Machine-learning estimates, not calculations

α-SnO (P4/nmm), Ti on Sn's site next to interstitial O by estimated HSE06 hybrid DFT → binding energy (positive if they attract) (Ti_Sn(0) + O_i(0) → Ti_Sn–O_i(0)) 0.46 eV
α-quartz SiO2, pair made of a Na substitutional on Si and an As substitutional on Si (NaSi–AsSi) by ML-estimated HSE06 hybrid DFT (remark: shallow levels aren't counted) → transition level below conduction band (+2/+1) 7.26 eV
3C-SiC, pair made of a Si-site vacancy and a vanadium substitutional on C by estimated HSE06 hybrid DFT (remark: shallow levels aren't counted) → transition level above valence band (+1/0) 0.94 eV
CaF2 (Fm-3m), As on F's site next to Nb on Ca's site by ML-HSE06 hybrid DFT (remark: shallow levels aren't counted) → transition level above valence band (+1/0) 4.86 eV
baddeleyite-type HfO2, pair made of a Si substitutional on O and an I substitutional on O (SiO–IO) by surrogate HSE06 hybrid DFT (remark: shallow levels aren't counted) → transition level above valence band (+5/+3) 2.31 eV
Ga2O3 (C2/m), Br migration by the interstitial mechanism, β-phase, charge +3 by ML-estimated r2SCAN meta-GGA → migration barrier 0.64 eV
tetragonal ZrO2 (P4_2/nmc, No. 137), vacancy-assisted diffusion of substitutional Cd on Zr sites, q = -6 by ML-estimated r2SCAN meta-GGA → migration barrier 2.51 eV
zinc-blende GaAs (F-43m), N on As's site next to interstitial C by ML-estimated HSE06 hybrid DFT → binding energy (positive if they attract) (N_As(0) + C_i(+2) → N_As–C_i(+2)) 1.29 eV